# Neural-network predictions for real and hypothetical materials

1. Ca₂Si₄BiO₁₃(001) in I4̄m2, no. 119, from the bulk band edges: ML-r²SCAN ionization potential 7.1 eV